Estimated by a model fitted to DFT

rock-salt MgO, nearest-neighbor pair of a Mn interstitial and a Mg atom at an interstitial site / estimated HSE06 / pair binding energy at total charge +5 -1.78 eV